ML estimates (not simulated directly):

- BaMgCoGeAu3 in C2/m: ML-DFT-r2SCAN reflectance (dip in reflectance) 49.0 %
- Au3ZnAl2 in P4/mmm: ML-DFT-r2SCAN reflectance (dip in reflectance) 74.5 %